Estimates, from a fitted model

# ML-estimated band gap [eV]; ML-estimated melting temperature T_m [K]; ML-estimated shear modulus [GPa]; ML-estimated Debye temperature [K]
Li$_{0.97}$K$_{0.03}$ZnP is 2.1, 1432, 53, 487
CrFSrTe is 1.2, 1485, 27.4, 245
In$_{1.9}$B$_{0.1}$O$_3$ is 3.4, 1929, 61, 411
ZnIn$_{0.95}$Tl$_{0.05}$GeN$_3$ is 2.1, 1588, 80, 487
CuO$_3$ScSn is 2.1, 1402, 39.9, 356
AsO$_4$PbRb is 3.9, 1098, 18.1, 228
Zn$_{0.37}$Mn$_{0.63}$Ga$_2$Se$_4$ is 2.5, 1263, 22.2, 236
C$_2$CuGe$_9$N$_{14}$S$_2$ is 2.9, 1226, 37.7, 407